These calculated values have been blurred a little, so none is exact

1. alpha-GaN, one H atom in an interstitial position directly beside Li on the Ga sublattice: approximate HSE06 binding energy with the Fermi level at the conduction band's bottom 1.55 eV
2. zinc-blende GaAs (F-43m), As at a Ga site next to a Zn_Ga substitution: approximate HSE06 reaction energy gain for As_Ga(+1) + Zn_Ga(-1) → As_Ga–Zn_Ga(0) 0.26 eV
3. quartz (SiO2) (P3221), V_O-H_i pair: approximate HSE06 (remark: v_O–H_i(+3) is lower with its parts further apart; v_O–H_i(+3) may not be converged) stabilization energy of the pair in v_O(+2) + H_i(+1) → v_O–H_i(+3) -1.92 eV
4. crystalline InGaZnO4, with Ga and Zn ordered in rows, nearest-neighbour configuration of one F atom in place of a host O atom and one H atom in an interstitial position: approximate HSE06 binding energy (positive if they attract) (between neutral defects) -0.22 eV
5. HfO2 (Pca21), sulfur migration by the vacancy mechanism, polar orthorhombic, on O's site, paired with a vacancy of O, charge +2: approximate r2SCAN migration energy (along [0 0 1]) 1.65 eV
6. 4H-SiC, O-on-C substitution immediately neighbouring the O-on-C substitution: approximate HSE06 reaction energy gain for O_C(0) + O_C(0) → O_C–O_C(0) 1.46 eV
7. beta-Ga2O3 (C2/m), Al on Ga's site next to S on O's site: approximate HSE06 pair binding energy for a Fermi level at the conduction band's bottom 0.08 eV
8. SiGe, ordered as zinc blende (the real alloy is random), P on the Si sublattice as a nearest neighbour of the C-on-Si substitution: approximate HSE06 (remark: C_Si–P_Si(+1) can rearrange into a lower defect; C_Si(0) can rearrange into a lower defect; P_Si(+1) can rearrange into a lower defect) pair binding energy for a Fermi level at mid-gap 0.12 eV
9. Hf0.5Zr0.5O2 in hafnia's polar orthorhombic form, with Hf and Zr in alternate (001) planes, nearest-neighbor pair of a Ta_Hf substitution and nitrogen in place of one oxygen atom: approximate HSE06 charge-conserving binding energy for N_O(-1) + Ta_Hf(+1) → N_O–Ta_Hf(0) 0.64 eV
10. germanium, Al substituting for Ge next to a F_i interstitial: approximate HSE06 binding energy for E_F pinned at the conduction band's bottom 0.32 eV
11. diamond (C), O_C substitutional defect and O occupying one C site on neighbouring sites: approximate HSE06 E_C − ε(+1/0) 2.73 eV
12. diamond cubic Si, single Ge atom replacing Si adjacent to the Cl_i defect: approximate HSE06 reaction energy gain for Ge_Si(0) + Cl_i(0) → Ge_Si–Cl_i(0) -0.18 eV
13. bixbyite Sc2O3, P_i carrying total charge +5: approximate r2SCAN (remark: r2SCAN's barrier changed by -0.66 eV from the smaller supercell to the larger, so it may not be converged in the cell's size) rate-limiting migration barrier (in all three dimensions) 2.14 eV
14. α-Al2O3, C on O's site next to Y on Al's site: approximate HSE06 pair binding energy at total charge +1 0.11 eV
15. SnO2 (P42/mnm), Ag(i) [+1], rutile: approximate HSE06 migration barrier (along [0 0 1]) 0.15 eV
16. WSe2 (P63/mmc), Au_i carrying total charge +1, bulk 2H: approximate r2SCAN (remark: r2SCAN's barrier changed by -0.12 eV from the smaller supercell to the larger, so it may not be converged in the cell's size) kinetic barrier to long-range diffusion (within the (0 0 1) plane) 0.6 eV
17. zinc-blende InP (F-43m), Cd-on-In substitution and a single Zn atom replacing In on neighbouring sites: approximate HSE06 (remark: the host may rearrange around Cd_In–Zn_In(0)) binding energy of the neutral pair 0.38 eV
18. bulk hexagonal BN, one C atom in place of a host N atom next to the C-on-N substitution: approximate HSE06 binding energy (positive if they attract) (C_N(-1) + C_N(0) → C_N–C_N(-1)) 0.09 eV
19. hafnon, HfSiO4, Ti-on-Hf substitution paired with P at a site normally held by Si at nearest-neighbour distance: approximate HSE06 pair binding energy (P_Si(-1) + Ti_Hf(-1) → P_Si–Ti_Hf(-2)) -0.06 eV
20. monoclinic ZrO2 (P21/c), complex of Al on the Zr site and Ca at a Zr site: approximate HSE06 (remark: the host may rearrange around Al_Zr–Ca_Zr(0); the host may rearrange around Ca_Zr(0)) binding energy (positive if they attract) (Al_Zr(0) + Ca_Zr(0) → Al_Zr–Ca_Zr(0)) 1.56 eV
21. InGaAs2, K interstitial carrying total charge +1, ordered zinc-blende: approximate r2SCAN energy barrier for diffusion (excluding formation) (in all three dimensions) 0.68 eV
22. MgO (Fm-3m), vacant O site paired with Ga at a site normally held by Mg at nearest-neighbour distance: approximate HSE06 binding energy (positive if they attract) (between neutral defects) 1.74 eV
23. SrTiO3 (I4/mcm), migration of interstitial boron, tetragonal, charge +3: approximate r2SCAN migration barrier (in all three dimensions) 1.96 eV
24. A-type La2O3, Hf on La's site next to Si on La's site: approximate HSE06 (remark: the host may rearrange around Hf_La–Si_La(+4)) position of the +4/+2 level above the VBM -0.03 eV